ML estimates for materials that may not exist (not calculations).

Crystal; Symmetry; System; Functional; Remark; Midgap formation energy [eV]
Cd₄MgTe₅; R3m, rhombohedral; H interstitial defect (Hᵢ), Δμ at the growth limit of lowest defect ΔH_f; ML-r2SCAN+rVV10 with HSE06 band edges; further charges may be stable; 1.99